* ordered CuIn0.5Al0.5Te2 (space group I-4, no. 82), Ti_Al: ML-HSE06 (remark: further charges may be stable) (0/1+) donor level above the valence band 0.07 eV
* PtNb8 (space group I4/mmm, no. 139): ML-r²SCAN bulk resistivity at room temperature 25.4 μΩ·cm
* LiBa2B5O10 (space group P21/m, no. 11): ML-r²SCAN hole eff. mass 6.3 mₑ
* C5H7Cl3O2S (space group P21/c, no. 14): ML-r²SCAN+rVV10 hole eff. mass 8.2 mₑ